{"formula": "amorphous Sb38Si4Se52S6", "xc": "an ML model of a learned potential", "mass density (ρ) [g/cm3]": 4.9}
{"formula": "amorphous 74.2SiO2–22Y2O3–3.8Al2O3 (mol%)", "xc": "an ML model of a learned potential", "mass density (ρ) [g/cm3]": 3.3}
{"formula": "amorphous Al0.48Si0.44Sr0.08O1.486N0.129", "xc": "an ML model of a learned potential", "mass density (ρ) [g/cm3]": 2.8}
{"formula": "amorphous As50Ti50 oxynitride with 33% N", "xc": "an ML model of a learned potential", "mass density (ρ) [g/cm3]": 4.4}
{"formula": "amorphous 45.2Al2O3–51.9SiO2–3La2O3 (mol%)", "xc": "an ML model of a learned potential", "mass density (ρ) [g/cm3]": 2.8}
{"formula": "amorphous Si0.92Sr0.08O0.96N0.64", "xc": "an ML model of a learned potential", "mass density (ρ) [g/cm3]": 2.8}
{"formula": "amorphous As37Ge10Sb5Te48", "xc": "an ML model of a learned potential", "mass density (ρ) [g/cm3]": 5.3}
{"formula": "amorphous Ga18Ge5Te77", "xc": "an ML model of a learned potential", "mass density (ρ) [g/cm3]": 5.4}
{"formula": "amorphous 80.9SiO2–9.3Sc2O3–9.8MgO (mol%)", "xc": "an ML model of a learned potential", "mass density (ρ) [g/cm3]": 2.5}
{"formula": "amorphous Ga38Ge9S53", "xc": "an ML model of a learned potential", "mass density (ρ) [g/cm3]": 3.5}
{"formula": "amorphous Se76Sc24 oxynitride with 32% N", "xc": "an ML model of a learned potential", "mass density (ρ) [g/cm3]": 3.9}
{"formula": "amorphous 73.9Al2O3–17.4TiO2–8.7MgO (mol%)", "xc": "an ML model of a learned potential", "mass density (ρ) [g/cm3]": 3.0}
{"formula": "amorphous La58Si25Sc9Y8 oxide", "xc": "an ML model of a learned potential", "mass density (ρ) [g/cm3]": 5.2}
{"formula": "amorphous 44.9Al2O3–55.1GeO2 (mol%)", "xc": "an ML model of a learned potential", "mass density (ρ) [g/cm3]": 3.3}
{"formula": "amorphous Si7Sb2Te76S15", "xc": "an ML model of a learned potential", "mass density (ρ) [g/cm3]": 5.1}
{"formula": "amorphous As36Si6Se27Te31", "xc": "an ML model of a learned potential", "mass density (ρ) [g/cm3]": 4.6}